Properties predicted by machine learning for known or invented materials:

an ML model of a dielectric-dependent hybrid + spin-orbit coupling run on β-Al1.5In0.25Ga0.25O3/β-AlGaO3 on β-Ga2O3(−201) (remark: this method failed a lab check) finished: electron barrier from the first layer into the second = -0.20 eV
an ML model of the study of a defect (r2SCAN, against HSE06's band edges, with one trapped carrier's self-interaction removed) run on indium(III) phosphide [F-43m], Cs dopant on an In site (Cs_In) (remark: further charges may be stable) finished: defect's formation energy in mid-gap, under the growth that favours it = 3.77 eV
ML-r2SCAN+rVV10 run on Ni(001) on Mg2SiO4(100) (olivine structure) (remark: this method failed a lab check) finished: work of separation = 1.25 J/m²
ML-DFT (r2SCAN) run on LuFe2IrB2 [Cmmm] finished: plasma frequency = 3.21 eV
ML-DFT (r2SCAN) run on Cu3Zn9Li4Ge2Se6O24 [P21/c], temperature: 300 finished: mean lattice thermal conductivity with one isotope of each element at 300 K by the Boltzmann equation in r2SCAN = 3.24 W/(m K)
ML-HSE06 on a learned potential's paths run on CdBaO2 [Cmcm], V_Ba migration, ion charge: 2, path: the easiest finished: migration barrier = 1.50 eV
ML-r2SCAN+rVV10 run on a-TeO2-BaO (38 mol% BaO, balance TeO2) (remark: a learned potential made the glass) finished: density = 5.29 g/cm³
ML-DFT (r2SCAN) run on Ru alloyed with Pd (T = 600 K) finished: free energy of segregation to grain boundaries = -0.38 eV
ML-DFT (r2SCAN) run on Mg8B15SiO32 [Cmm2] finished: shear modulus = 106 GPa
ML-r2SCAN+rVV10 run on KRbAg4Rh2Cl12 [C2/m] finished: hole mass = 3.4 m_e
ML-r2SCAN with HSE06's shift run on a-Ge35Sb11Se54 (remark: a learned potential made the glass; this method failed a lab check) finished: estimated Tauc gap = 1.19 eV
ML-r2SCAN+U run on MoTaCrO6 [C2/c] finished: mean electron mass = 2.00 electron masses
ML-DFT (r2SCAN) run on Ta2Ca8Si7N18 [P3121], neutral N vacancy (V_N), nitrogen-rich environment finished: defect formation energy = 3.84 eV
ML-r2SCAN+rVV10 with HSE06 band edges run on ordered W0.5Mo0.5Se2 [Cmm2], Nb dopant on a W site (Nb_W) (remark: further charges may be stable) finished: transition level above valence band (0/-1) = 0.08 eV
ML-DFT (r2SCAN) run on NiCo6Fe3Mn6N14 [I-4] finished: estimated band gap = 0.00 eV
ML-DFT (r2SCAN) run on Sc2CN [I41/amd], (100) surface finished: work function = 3.58 eV